Machine-learning estimates, not calculations

Q: What does estimated r²SCAN+rVV10 give for a film of trigonal Te(10-10) on cubic CsBr(110)?
A: The ideal work of separation is 0.27 J/m².

Task: estimate the estimated r²SCAN+rVV10 result for P212121 As2O5(100) on R-3m CuGaO2(01-12).
Answer: ideal work of separation 1.44 J/m²

Task: estimate the estimated r²SCAN+rVV10 result for Fm-3m HfN(100) on P63/mmc Dy(10-10).
Answer: ideal work of separation 2.29 J/m²

Q: What does estimated r²SCAN+rVV10 give for P6/mmm AlB2(0001) on Cmcm ZrSi2(010)?
A: The ideal work of separation is 3.83 J/m².

Q: What does estimated r²SCAN+rVV10 give for P-3m1 Ta2C(01-11) on P63/mmc La(0001)?
A: The ideal work of separation is 2.62 J/m².

Task: estimate the estimated r²SCAN+rVV10 result for a film of monoclinic Nb6C5(11-1) on orthorhombic Pd2B(110).
Answer: ideal work of separation 3.1 J/m²

Task: estimate the estimated r²SCAN+rVV10 result for a film of hexagonal Ta3AlC2(0001) on antifluorite Be2C(111) (remark: this method failed a lab check: work of separation).
Answer: ideal work of separation 4.55 J/m²

Task: estimate the estimated r²SCAN+rVV10 result for a film of tetragonal ZrSiS(001) on tetragonal W2B(101).
Answer: ideal work of separation 2.41 J/m²